Estimates for ideal, clean interfaces

formula & method & remark & ideal work of separation [J m⁻²] \\
\hline
P4/mmm NbIr(101) on I4/mcm Ta2Si(112) & ML-r²SCAN+rVV10 & - & 4.84 \\
P6$_3$/mmc MnTe(0001)/R$\bar{3}$m RbHoS$_2$(0001) & ML-r²SCAN+rVV10 & - & 0.32 \\
Sn(100) on ZrSi(210) (FeB structure) & ML-r²SCAN+rVV10 & this method has passed no lab check, and failed one on pairs that react & 1.64 \\
Fm$\bar{3}$m Rh(111)/Fm$\bar{3}$m RbCl(100) & ML-r²SCAN+rVV10 & this method failed a lab check: work of separation & 0.47 \\
P42/nmc Nb4O5(201) on Fm-3m Co2MnSi(111) & ML-r²SCAN+rVV10 & - & 2.91 \\
P63/mmc Ti3SiC2(0001) on Pm-3m FeCo(110) & ML-r²SCAN+rVV10 & - & 4.82 \\
Pm$\bar{3}$m KZnF$_3$(110)/P6$_3$mc PbI$_2$(0001) [4H polytype] & ML-r²SCAN+rVV10 & - & 0.22 \\
P6$_3$/mmc PtSb(10$\bar{1}$1)/P6$_3$mc CdS(10$\bar{1}$0) & ML-r²SCAN+rVV10 & this method failed a lab check: work of separation & 1.16 \\